formula, symmetry, case, functional, remark, result
Ba2ZnC2N2, "P21/m, No. 11", (10-1) face, ML-r²SCAN, -, workfunction 2.03 eV
SmNiH4, "Cmcm, No. 63", -, ML-r²SCAN, -, bulk modulus K 100 GPa
amorphous SiO2/HfO2 stack with an oxide layer whose cations are 75% scandium and 25% gadolinium, -, -, ML-r²SCAN, a learned potential made the glass; this method failed a lab check; the HfO2 is largely crystalline, gate threshold voltage shift -0.209 V
CsCu4Se3, "P4/mmm, No. 123", (101) face, ML-r²SCAN+rVV10, -, workfunction 3.80 eV
interface between platinum(111) and dititanium nitride (101), -, -, ML-r²SCAN+rVV10, this method failed a lab check, work of separation 4.48 J/m2
CsBiCl14, "P1, No. 1", -, ML-r²SCAN+rVV10, -, formation enthalpy -0.75 eV per atom
yttrium/zinc oxide (000-1) metal-semiconductor junction, -, -, ML-r²SCAN with HSE06 band edges, this method failed a lab check, Schottky barrier height for electrons -0.06 eV
Pa2Zn3Ni10Ge2Ru, P312, (0001) surface, ML-r²SCAN, -, surface energy per unit area 1.59 J/m2
interface between CuPd(110) and Si-ended pentatungsten trisilicide (110), -, -, ML-r²SCAN+rVV10, this method failed a lab check, work of separation 3.54 J/m2
Rb2Cu2HfSe4, "C222, No. 21", -, ML-r²SCAN+rVV10, -, hole effective mass 1.39 m0
C3H9Cl3P2, "P21/c, No. 14", -, ML-r²SCAN+rVV10, -, hole effective mass 5.1 m0
Zr3Ni6Si5, "Pmmn, No. 59", -, ML-r²SCAN, -, estimated bandgap 0.00 eV
C22H24N2O18, "P-1, No. 2", -, ML-r²SCAN, -, estimated bandgap 2.69 eV
amorphous Se48N38H14 at 2.243 g/cm³, -, -, ML-r²SCAN+rVV10, a learned potential made the glass, modulus of elasticity in tension 37.0 GPa
RbSmSe2(10-14) on a molybdenum diselenide (0001) substrate, -, -, ML-r²SCAN+rVV10 with HSE06 band edges, 4f levels left out, band offset VBM(RbSmSe2) − VBM(MoSe2) 0.25 eV
Be2GeSiAs4, I-4, Al on Si's site, ML-HSE06, further charges may be stable, E(0/-) - E_VBM 0.04 eV
Mg3N2, "R-3c, No. 167", (01-12) face, ML-r²SCAN, -, surface energy per unit area 1.43 J/m2
amorphous Si44Al41Y15 oxide, -, -, ML-r²SCAN with HSE06's shift, a learned potential made the glass; this method failed a lab check, estimated optical band gap E_g from the Tauc plot 6.42 eV
Ti7Nb14Zn43Ga4Ir5, R3m, -, ML-r²SCAN, -, G-modulus 83 GPa
Hf4FeSi6Ge3, "Pc, No. 7", -, ML-r²SCAN, -, ω_p 2.94 eV
1L tin selenide on a tin(100) electrode, -, -, ML-r²SCAN+rVV10 with HSE06 band edges, this method failed a lab check, Schottky barrier height for electrons 0.72 eV
interface between lead(001) and lanthanum oxyorthosilicate (−101), -, -, ML-r²SCAN+rVV10, this method failed a lab check, work of separation 0.45 J/m2
Ta9Te8Se4, "R-3, No. 148", (10-11) face, ML-RPBE, -, oxygen adsorption energy calculated with the RPBE functional -1.22 eV
Al0.125Ga0.875As/Ge on GaAs(001), -, -, ML-HSE06 + SOC, this method failed a lab check, band offset VBM(Al0.125Ga0.875As) − VBM(Ge) -0.65 eV
Os4Al13, "C2/m, No. 12", "Al diffusion via vacancies, path: the easiest", ML-r²SCAN on a learned potential's paths, -, migration energy barrier 0.48 eV
RaSiO3, R-3m, -, ML-r²SCAN, -, bulk modulus K 135 GPa
"In0.625Al0.375P–In0.25Al0.25Ga0.5As heterointerface, coherently strained to (001)-oriented In0.275Al0.725As", -, -, ML-HSE06 + SOC, this method failed a lab check, band offset VBM(In0.625Al0.375P) − VBM(In0.25Al0.25Ga0.5As) -0.50 eV
Li2FrCr2Se5, "R-3, No. 148", -, ML-r²SCAN, -, formation enthalpy -1.04 eV per atom
ScSn, "Cmcm, No. 63", (001) face, ML-r²SCAN, -, workfunction 3.99 eV
TiPdB, Cmcm, (010) surface, ML-RPBE, -, hydrogen adsorption energy calculated with the RPBE functional -0.18 eV
P4/nmm SnO(001) on F-43m GaSb(110), -, -, ML-r²SCAN+rVV10 with HSE06 band edges, -, band offset VBM(SnO) − VBM(GaSb) -0.22 eV
amorphous W67Mo16Zr17, -, -, ML-r²SCAN, a learned potential made the glass; the modulus is about 15% above a fully relaxed glass's, modulus of elasticity in tension 169 GPa